Estimated by a model fitted to DFT

| Crystal | Theory | Work of separation [J m⁻²] |
|---|---|---|
| P21/m TaSe3(10-1) on Pbcn Mo2C(101) | surrogate r²SCAN+rVV10 | 2.15 |